Estimates, from a fitted model

Columns: ML-estimated formation enthalpy [eV/atom]; ML-estimated compression modulus [GPa]; ML-estimated modulus of rigidity [GPa]; ML-estimated volume per atom [Å^3]; ML-estimated highest phonon frequency [cm⁻¹]
Nd3Al2In2Sb7 is -0.69, 63, 30, 27, 240
magnesium aluminum chloride (MgAl₀.₀₃Cl₁.₉₇) is -2.21, 25, 13, 22, 370
sodium erbium fluoride (Na₅ErF₈) (I4̄m2, tetragonal) is -3.42, 47, 24, 13.4, 460
LaNb₁₀ intermetallic is 0.01, 140, 34, 19.5, 230
YbVSi4 is -0.48, 130, 90, 15.6, 450
lithium palladium fluoride (Li₂PdF₄) is -2.51, 51, 27, 11.5, 580
Sn3Mn5 is -0.11, 58, 45, 17.6, 250
In₂Ni intermetallic is -0.20, 90, 40, 18.9, 190
CsH2F3 is -2.17, 13, 5.7, 16.4, 1800
TiZnO2 is -2.34, 160, 66, 10.9, 630
AlCaP₄S₁₂ is -0.69, 20, 10, 24, 640
Sc₅Al₃ intermetallic (P6₃/mcm, hexagonal) is -0.48, 77, 46, 21, 330
Mn0.1Sr0.9O is -2.94, 100, 55, 16.6, 400
Li2ZnSn3S8 is -0.82, 52, 25, 21, 390
BiSF₀.₂₄Cl₀.₇₆ is -0.83, 35, 17, 24, 360
TlLaNaCs₂Br₇ is -1.90, 14, 7.0, 38, 180
palladium oxide (Pd₄O) is -0.18, 170, 43, 13.4, 380
SmTi₂ intermetallic (Fd3̄m, cubic) is -0.01, 69, 24, 22, 230
GaF is -1.82, 29, 19, 15.9, 330
INO is 0.24, 10, 6.0, 25, 1500
bismuth zinc sulfide (Bi₃ZnS₃) (P2₁/c, monoclinic) is -0.39, 35, 16, 27, 290
sodium barium sulfide (Na₂BaS₂) (Ibam, orthorhombic) is -1.74, 34, 22, 26, 230
calcium iron oxide (Ca₃Fe₂O₆) is -2.61, 140, 56, 12.4, 670
AgIO₂F₂ is -0.85, 27, 10, 15.7, 710